Rough figures, taken from calculations and perturbed at random

The boron–boron complex (B$_\text{Ga}$–B$_\text{Ga}$) in GaN was studied in approximate HSE06 hybrid DFT, where its association energy for B$_\text{Ga}^{0}$ + B$_\text{Ga}^{0}$ → (B$_\text{Ga}$–B$_\text{Ga}$)$^{0}$ (positive = bound) equals -0.3 eV. Within approximate HSE06 hybrid DFT, the magnesium–tin complex (Mg$_\text{Si}$–Sn$_\text{Si}$) in alpha-quartz O$_{2}$Si (remark: the host may rearrange around Mg_Si–Sn_Si(+2); the host may rearrange around Mg_Si(+1); a lower state of Mg_Si(+1) may be missing) is found to have an association energy for Mg$_\text{Si}^{+}$ + Sn$_\text{Si}^{0}$ + h⁺ → (Mg$_\text{Si}$–Sn$_\text{Si}$)$^{2+}$ (positive = bound) of 0.46 eV. The silver–fluorine complex (Ag$_\text{Zn}$–F$_\text{O}$) in OZn was studied in approximate HSE06 hybrid DFT, where its association energy for Ag$_\text{Zn}^{0}$ + F$_\text{O}^{+}$ → (Ag$_\text{Zn}$–F$_\text{O}$)$^{+}$ (positive = bound) equals 0.74 eV. Within approximate HSE06 hybrid DFT, B on Si's site next to Pt on Si's site in diamond cubic Si (Fd-3m) is found to have an association energy for B$_\text{Si}^{-}$ + Pt$_\text{Si}^{+}$ → (B$_\text{Si}$–Pt$_\text{Si}$)$^{0}$ (positive = bound) of 0.43 eV. The fluorine–nitrogen complex (F$_\text{O}$–N$_\text{O}$) in theta-Al$_{2}$O$_{3}$ was studied in approximate HSE06 hybrid DFT, where its association energy for F$_\text{O}^{+}$ + N$_\text{O}^{+}$ → (F$_\text{O}$–N$_\text{O}$)$^{2+}$ (positive = bound) equals -0.81 eV. The boron–magnesium complex (B$_\text{Si}$–Mg$_\text{Si}$) in 4H-CSi was studied in approximate HSE06 hybrid DFT (remark: B_Si–Mg_Si can rearrange into a lower defect), where its association energy for neutral pair from neutral constituents (positive = bound) equals 0.67 eV. Within approximate HSE06 hybrid DFT, the aluminum–fluorine complex (Al$_\text{Hf}$–F$_\text{O}$) in baddeleyite-type HfO$_{2}$ (remark: the host may rearrange around Al_Hf–F_O(+2); the host may rearrange around Al_Hf(+1)) is found to have an association energy for Fermi level at the host's own trapped hole's level (positive = bound) of 0.05 eV. The zinc–hydrogen complex (Zn$_\text{In}$–H$_\text{i}$) in InP was studied in approximate HSE06 hybrid DFT, where its association energy for Fermi level in the middle of the gap (positive = bound) equals 0.77 eV. The gallium–germanium complex (Ga$_\text{Zr}$–Ge$_\text{Zr}$) in m-O$_{2}$Zr was studied in approximate HSE06 hybrid DFT (remark: the host may rearrange around Ga_Zr–Ge_Zr(+2); the host may rearrange around Ga_Zr(+1)), where its association energy for Ga$_\text{Zr}^{+}$ + Ge$_\text{Zr}^{+}$ → (Ga$_\text{Zr}$–Ge$_\text{Zr}$)$^{2+}$ (positive = bound) equals 0.59 eV. Within approximate HSE06 hybrid DFT, the vacancy–vacancy complex (Va$_\text{Ge}$–Va$_\text{Ge}$) in Ge is found to have an association energy for Va$_\text{Ge}^{2-}$ + Va$_\text{Ge}^{2-}$ → (Va$_\text{Ge}$–Va$_\text{Ge}$)$^{4-}$ (positive = bound) of 1.29 eV. F on Te's site next to a vacancy of Cd in zinc-blende CdTe (F-43m) was studied in approximate HSE06 hybrid DFT, where its association energy for Fermi level at the valence band maximum (positive = bound) equals 0.88 eV. Within approximate HSE06 hybrid DFT, the boron–carbon complex (B$_\text{Si}$–C$_\text{N}$) in β-N$_{4}$Si$_{3}$ is found to have an association energy for neutral pair from neutral constituents (positive = bound) of 1.52 eV.